| compound | space group | functional | result |
|---|---|---|---|
| Fe4TeSe3 | Amm2 | ML-PBEsol+U | ion-clamped dielectric constant 12 |
| BaCaV4N8 | P-31m | ML-HSE06 | ion-clamped dielectric constant 7.0 |
| monoclinic KMnPO₃F₃ | P2₁/c | ML-HSE06 | ion-clamped dielectric constant 2.4 |
| triclinic Sr₂AlSbSe₅ | P1̄ | ML-HSE06 | ion-clamped dielectric constant 6.5 |
| orthorhombic Ra(OCN)I | Pnma | ML-r²SCAN | ion-clamped dielectric constant 3.1 |
| orthorhombic Hg₂TlI₃ | Pnma | ML-r2SCAN and r2SCAN+rVV10 | ion-clamped dielectric constant 6.2 |
| VCo3O7·3H2O | R-3 | ML-r2SCAN+U+rVV10 and HSE06 | ion-clamped dielectric constant 4.3 |
| monoclinic ordered Mg₀.₂₅Zn₀.₇₅SiP₂ | Cc | ML-HSEsol | ion-clamped dielectric constant 9 |
| Y2CuO4 | I4/mmm | ML-HSE06 | ion-clamped dielectric constant 4.5 |
| tetragonal ordered Cs₀.₅Li₀.₅NF₄ | I4/mcm | ML-HSE06 | ion-clamped dielectric constant 2.0 |
| monoclinic Bi₂CdS₄ | C2/m | ML-r²SCAN | electronic contribution to the dielectric constant from r2SCAN 9 |
| tetragonal KAgPrTaO₅ | P4/nmm | ML-HSE06 | ion-clamped dielectric constant 3.6 |
| RbGaO2 | Ima2 | ML-r2SCANh | ion-clamped dielectric constant 2.9 |
| weberite-type Y₃TaO₇ | C222₁ | ML-r²SCAN | ion-clamped dielectric constant 4.2 |
| orthorhombic RaY₂O₄ | Cmcm | ML-HSE06 | ion-clamped dielectric constant 3.8 |
| orthorhombic CaAu₂SiTe₄ | I222 | ML-r2SCAN and r2SCAN+rVV10 | ion-clamped dielectric constant 9 |
| tetragonal Rb₃Sr₂Cl₇ | I4/mmm | ML-r2SCAN+U+rVV10 and HSE06 | ion-clamped dielectric constant 2.3 |
| triclinic Mg₂LaWO₆ | P1 | ML-HSE06 | ion-clamped dielectric constant 4.2 |
| triclinic Ca₂Bi₁₀O₁₇ | P1 | ML-r²SCAN | electronic contribution to the dielectric constant from r2SCAN 5.0 |
| double perovskite Ba₂InSbO₆ | - | ML-r²SCAN | electronic contribution to the dielectric constant from r2SCAN 4.2 |
| orthorhombic ScGaTe₃ | Cmc2₁ | ML-r²SCAN | electronic contribution to the dielectric constant from r2SCAN 10 |
| monoclinic BaMnCrSbO₈ | P2₁ | ML-r2SCAN and HSE06 | ion-clamped dielectric constant 4.2 |
| orthorhombic In₃BO₆ | Pnma | ML-r²SCAN | ion-clamped dielectric constant 4.0 |
| monoclinic BaMg₃(P₂O₇)₂ | P2₁/c | ML-r²SCAN | electronic contribution to the dielectric constant from r2SCAN 2.6 |